Estimates, from a fitted model

Columns: ML-estimated Debye temperature [K]; ML-estimated thermal conductivity [W/(m K)]
MnSRh = 289 5.4
Yb2NiGe2 (ytterbium nickel germanide) = 239 8.3
FeTe4Mo2 = 184 2.16
SiMo6Ni6 (space group Fd-3m, No. 227) = 476 10.0
Au1.94Ni0.06Pb0.951 intermetallic = 137 17.6
Hg0.07TeZn0.93 = 215 3.65
NdPd1.2Ir0.8Si2 (neodymium palladium iridium silicide) = 330 20.5
Pr7P3 = 233 3.87